Estimates for ideal, clean interfaces

Compound, Theory, Remark, W_sep [J m⁻²]
tetragonal YSi2 (001) on cubic CdS (110), ML-r2SCAN+rVV10, this method failed a lab check: work of separation, 0.81
hexagonal Ru (10-10) on rhombohedral LiPb (01-12), ML-r2SCAN+rVV10, -, 2.63
Imm2 Cu2GeTe3(010) on P42/mnm GeO2(100), ML-r2SCAN+rVV10, this method failed a lab check: work of separation, 0.38
tetragonal CoGa3 (111) on cubic TiRu (111), ML-r2SCAN+rVV10, -, 4.36
cubic Nb3Al2C (110) on cubic Sc4C3 (110), ML-r2SCAN+rVV10, this method failed a lab check: work of separation, 3.28
cubic MgPd (110) on cubic LaMg2 (111), ML-r2SCAN+rVV10, -, 2.11
orthorhombic Pt2Ge3 (001) on cubic LaMg (110), ML-r2SCAN+rVV10, -, 2.68
Fm-3m YH2(110) on Fm-3m Cs2SnCl6(110), ML-r2SCAN+rVV10, this method failed a lab check: work of separation, 1.43
rhombohedral Cs2O (0001) on SiO2 (110) [I-42d], ML-r2SCAN+rVV10, -, 0.53
interface between Ba (110) and diamond-type C (110), ML-r2SCAN+rVV10, this method failed its lab check, 2.54
tetragonal YSi2 (101) on trigonal Pr2O2Se (01-11), ML-r2SCAN+rVV10, this method failed a lab check: work of separation, 1.34
interface between Y (0001) and PdSi (011), ML-r2SCAN+rVV10, "this method has passed no lab check, and failed one on pairs that react", 3.35
hexagonal Ti (10-11) on hexagonal WSe2 (0001), ML-r2SCAN+rVV10, this method failed a lab check: work of separation, 1.54
hexagonal AuSn (0001) on cubic CoSi2 (110), ML-r2SCAN+rVV10, -, 2.3
hexagonal BN (0001) on orthorhombic BaBr2 (101), ML-r2SCAN+rVV10, -, 0.23
orthorhombic Pd3S (001) on cubic C (111), ML-r2SCAN+rVV10, this method failed a lab check: work of separation, 3.26
bcc Li (111) on cubic Li2Se (111), ML-r2SCAN+rVV10, this method failed a lab check: work of separation, 0.54
Pm-3m ScAl3(110) on Fm-3m CaO(100), ML-r2SCAN+rVV10, this method failed a lab check: work of separation, 0.95
Pnnm InS(101) on P63mc PbI2(0001), ML-r2SCAN+rVV10, -, 0.23
rhombohedral KLaS2 (10-11) on cubic Na2S (111), ML-r2SCAN+rVV10, -, 0.38
cubic MnO (100) on tetragonal Ba2OTe (001), ML-r2SCAN+rVV10, -, 0.58
anti-Ruddlesden-Popper Ca4P2O (001) on cubic CaF2 (111), ML-r2SCAN+rVV10, -, 0.61
Pm-3m LaPd3(100) on C2 Ni5Ge3(100), ML-r2SCAN+rVV10, -, 3.27
hexagonal Nb5N6 (10-10) on MAX-phase V2GaC (0001), ML-r2SCAN+rVV10, -, 4.22
CsCl-type LiTl (100) on orthorhombic Cu3Ge (100), ML-r2SCAN+rVV10, -, 1.57
hexagonal Tc (10-10) on cubic LaNi2 (100), ML-r2SCAN+rVV10, -, 3.49
hcp Os (0001) on orthorhombic RuB2 (001), ML-r2SCAN+rVV10, -, 4.26
Be(0001) on LiTaO3(11−20) (lithium niobate structure), ML-r2SCAN+rVV10, this method failed a lab check: a work of adhesion's change between two substrates, 1.28
face-centered cubic Ag (111) on α-Mg3Sb2 (0001), ML-r2SCAN+rVV10, this method failed a lab check: work of separation, 1.23
interface between Os (0001) and Ti-terminated Ti5Si3 (10−11), ML-r2SCAN+rVV10, "this method has passed no lab check, and failed one on pairs that react", 4.67
hexagonal HfB2 (0001) on scheelite CaWO4 (101), ML-r2SCAN+rVV10, this method failed a lab check: work of separation, 1.65
tetragonal K2PtCl4 (201) on olivine-type Ca2GeO4 (100), ML-r2SCAN+rVV10, -, 0.49